Calculated results with some random noise added

Q: What does approximate DFT-HSE06 give for the Zn-Cd pair (ZnIn–CdIn) in zinc-blende indium phosphide (remark: Cd_In–Zn_In(-1) may not be converged)?
A: The complex binding energy (isolated defects minus complex) for Cd_In′ + Zn_In′ + h⁺ → (Cd_In-Zn_In)′ is 0.28 eV.

Task: estimate the approximate DFT-r2SCAN result for migration of the B interstitial in β-gallium(III) oxide (triply positive).
Answer: migration barrier along [0 1 0] 1.04 eV

Q: What does approximate DFT-HSE06 give for the Si-As pair (SiB–AsB) in c-boron arsenide?
A: The ε(+3/+2) − Ev is 0.21 eV.

Q: What does approximate DFT-HSE06 give for the vacancy-Sn pair (VZn–SnGa) in IGZO (P2/m, No. 10) (an ordered alloy) (remark: the host may rearrange around v_Zn(0))?
A: The complex binding energy (isolated defects minus complex) for neutral defects is 2.66 eV.